At the ML model of a dielectric-dependent hybrid with spin–orbit coupling level, an YLuO3/CaZrO3 heterostructure (substrate: LaScO3(001)) (remark: this method failed a lab check) shows an electron barrier from the first layer into the second of -1.19 eV. According to ML-r2SCAN+rVV10 with HSE06 band edges, a ferroelectric orthorhombic HfO2(210)/CdP2(100) junction has a valence offset (film less substrate) of -2.93 eV. According to ML-r2SCAN+rVV10 with HSE06 band edges, Al replacing Se (Al(Se)) in molybdenum sulfide selenide in Cm (at the defect's most favorable μ limit) (remark: further charges may be stable) has a formation energy with Fermi level in mid gap of 2.44 eV. According to ML-r²SCAN, the (10-1) face of Sc6Si5Te in C2/m has a surface energy of 0.83 J/m2. At the ML-HSE level, Ni on Li's site in Li2Y5Ti2S13 in C2 (remark: further charges may be stable) shows a transition level above valence band (0/-1) of 1.66 eV. According to ML-r²SCAN, Hf23Ti2Al2N28 in P4_2/m has a phonon-limited resistivity at 300 K of 28.3 μΩ cm. At the ML-HSE level, Ca2TeO4 in C2 shows an estimated band gap of 3.46 eV. According to ML-r²SCAN, the (110) face of W3Zn in Fm-3m has a work function of 4.86 eV.